Estimates, from a fitted model

# ML-estimated energy gap [eV]; ML-estimated incompressibility [GPa]; ML-estimated thermal conductivity k [W/m·K]; ML-estimated formation enthalpy [eV/atom]
LaB2Cl0.2Br0.8O4: 5.88, 77, 3.47, -2.96
KMgNbSe4: 1.89, 18.7, 1.07, -1.15
Sn2MoS5: 1.00, 36.0, 1.81, -0.62
orthorhombic CuS3Si (Pmna): 2.45, 35.8, 2.18, -0.62
Y2ZnTe4: 0.97, 42.7, 1.37, -1.31
Ga4InSbS9: 2.63, 33.5, 1.04, -0.77
ScBrS: 3.07, 25.5, 3.97, -2.12
KBiAs0.08P1.92Se6: 1.68, 22.3, 0.65, -0.45
CrB1.8Yb0.2Ta2S11: 1.42, 30.6, 2.23, -0.82
NiTa0.03P0.97S3: 1.62, 31.7, 5.8, -0.45
Rb4PbI6 (R-3c): 3.23, 10.0, 0.365, -1.38
Fe2GeTe4: 0.27, 31.5, 1.41, -0.18
Sn0.3Ge0.7Se: 1.00, 35.2, 0.82, -0.34
In0.9Al0.1As: 0.62, 61, 7.8, -0.32
Na3V0.75Nb0.25S4: 2.16, 25.6, 1.02, -1.19
LiInTe1.9S0.1: 1.78, 28.5, 2.17, -0.71
AgLaSe3Sr: 2.26, 48.1, 1.05, -1.76
K2NbAgSe4: 2.15, 17.9, 0.79, -0.98
KRb2CuF6: 3.11, 37.9, 1.29, -2.56
Tl2Ga2SnS6: 2.41, 26.7, 0.70, -0.68
CsPbBr0.88Cl2.12: 2.73, 18.7, 0.378, -1.59
Mg2.97LiZn0.03P3O11: 8.00, 98, 2.36, -2.89
orthorhombic Sr3Se5Si (Pnma): 2.95, 39.6, 0.92, -1.75
Ca2P3HO9: 7.71, 65, 2.00, -2.75
Tm1.25Yb0.75O3: 4.51, 151, 4.35, -3.92
Li0.5Ge0.9Sn0.1Pb1.75S4: 1.98, 33.5, 0.63, -0.60
Rb2MgSn3Te7.76Se0.24: 1.07, 15.7, 0.446, -0.58
Li2MnSeO6: 2.40, 64, 2.76, -1.65
Cr0.8In0.2TlS2: 0.95, 52, 0.93, -0.71
Li2MgSiS4: 4.24, 46.7, 3.63, -1.38
Sr4BiN3O: 1.07, 68, 1.70, -1.22
CeFeAs0.5P0.5O: 0.21, 99, 3.59, -2.03